Estimated by a model fitted to DFT

The complex formed by a nitrogen atom occupying an arsenic lattice site and a vanadium interstitial defect in cubic gallium arsenide was studied in estimated HSE06, where its E_b for neutral defects (isolated defects minus complex) equals 0.5 eV. The antimony-strontium pair (Sb(Sn)–Sr(Sn)) in rutile tin dioxide (P4₂/mnm, No. 136) was studied in ML-predicted HSE06, where its E_b for Fermi level in the middle of the gap (isolated defects minus complex) equals 0.97 eV. Within estimated HSE06, the magnesium-sodium pair (Mg(Zr)–Naᵢ) in monoclinic zirconium dioxide is found to have an E_b for neutral defects (isolated defects minus complex) of 4.19 eV. Within ML-HSE06, the tantalum-tungsten pair (Ta(Zr)–W(Hf)) in monoclinic HfZrO₄ (HZO) (Pc, No. 7) (ordered alloy phase) is found to have an E_b for neutral defects (isolated defects minus complex) of 0.29 eV. The sodium-vacancy pair (Na(Hf)–V(O)) in monoclinic hafnia (P2₁/c, No. 14) was studied in estimated HSE06, where its E_b for Na(Hf)′ + V(O)•• -> (Na(Hf)-V(O))• (isolated defects minus complex) equals 1.58 eV. C on Al's site next to interstitial K in α-Al2O3 (R-3c) was studied in ML-estimated HSE06, where its E_b for C(Al)′′′ + Kᵢ′ -> (C(Al)-Kᵢ)′′′′ (isolated defects minus complex) equals 4.13 eV. Within ML-estimated HSE06, the yttrium-fluorine pair (Y(Si)–Fᵢ) in α-quartz silica is found to have an E_b for Fermi level in the middle of the gap (isolated defects minus complex) of -0.19 eV. Within ML-estimated HSE06, As on B's site next to Zn on B's site in cubic BAs (F-43m) is found to have an E_b for Fermi level at the valence band maximum (isolated defects minus complex) of 0.67 eV. Within ML-estimated HSE06, the hafnium-lithium pair (Hf(In)–Liᵢ) in cubic indium phosphide (F4̄3m, No. 216) is found to have an E_b for Hf(In)• + Liᵢ• -> (Hf(In)-Liᵢ)•• (isolated defects minus complex) of -0.35 eV. Within estimated HSE06, Fe on Al's site next to interstitial H in wurtzite AlN (P63mc) is found to have an E_b for Fe(Al)′ + Hᵢ• -> (Fe(Al)-Hᵢ)× (isolated defects minus complex) of 1.68 eV. Within ML-HSE06, the barium-strontium pair (Ba(Ga)–Sr(Ga)) in α-gallium nitride is found to have an E_b for Ba(Ga)• + Sr(Ga)× -> (Ba(Ga)-Sr(Ga))• (isolated defects minus complex) of 0.81 eV. Within ML-predicted HSE06, Ce on O's site next to interstitial Mn in ceria (CeO2) (Fm-3m) is found to have an E_b for Fermi level in the middle of the gap (isolated defects minus complex) of -0.63 eV. Within ML-predicted HSE06, C on Ge's site next to Te on Ge's site in diamond-cubic Ge (Fd-3m) is found to have an E_b for C(Ge)× + Te(Ge)•• -> (C(Ge)-Te(Ge))•• (isolated defects minus complex) of -0.21 eV. Within ML-estimated HSE06, Fe on Al's site next to Li on Al's site in rhombohedral LaAlO3 (R-3c) is found to have an E_b for Fermi level at the conduction band minimum (isolated defects minus complex) of -0.29 eV. The phosphorus-chromium pair (P(Si)–Crᵢ) in β-silicon nitride was studied in estimated HSE06, where its E_b for P(Si)• + Crᵢ•• -> (P(Si)-Crᵢ)••• (isolated defects minus complex) equals -1.25 eV. Within ML-estimated HSE06, the zinc-fluorine pair (Zn(Si)–Fᵢ) in sinoite (disilicon dinitride oxide) is found to have an E_b for Zn(Si)× + Fᵢ• -> (Zn(Si)-Fᵢ)• (isolated defects minus complex) of 1.07 eV.